Estimates, from a fitted model

Each compound, then its ML-estimated energy gap [eV]
IInBi2O4: 2.02
AgCl₀.₉₂O₀.₀₈: 2.81
K3B6FO10: 6.81
K2WF5.04Cl0.96: 2.20
tetragonal Sr₃Sc₁.₃Bi₀.₇Cu₂Se₂O₅ (#139): 2.13
K₂S₉Sb₂Y₂: 2.07
BiNbSe₄: 0.70
Ca₂.₈₈Mg₀.₁₂SbN: 1.24
FeRbTe₂: 0.58
LiHgPS4 (I-4): 2.96
KO₆S₂Sc: 5.55
NaInSe₀.₁₆Te₁.₈₄: 1.56
MoNa₂S₄: 2.17
AgInSTe: 1.39
Na₀.₂₃K₀.₇₇AsSe₂: 1.93
orthorhombic Sr₂Ti₀.₃Sn₀.₇O₄ (#55): 4.02
BCa₃Na₃P₄: 1.96
Hg₀.₉₆Eu₀.₀₄Ga₄Sb₄Te: 0.49
O₃₃Ta₁₂W: 3.92
Co₂H₂Li₂NiO₆: 1.98
HoCrO₂.₇S₀.₃: 2.46
Na₂.₈N₀.₉Nb₀.₁Cl₆: 2.84
In₀.₁₁Ga₀.₉As₀.₁P₀.₈₉: 2.15
Lu₀.₄₉Tb₀.₅₁PO₄: 8.10
W₀.₂Mo₀.₈O₂: 0.95
Ca₄.₇₅Sr₀.₂₅P₃O₁₂F: 7.78
Rb11La3AgBiCl24: 4.04
Mg₀.₂₃Ga₁.₇₇O₃: 5.12
Ge₀.₅Sn₀.₅O₂: 3.98
Al₀.₉Ga₀.₁P: 2.48
B₀.₉O₀.₁: 3.05
AsIrP: 1.03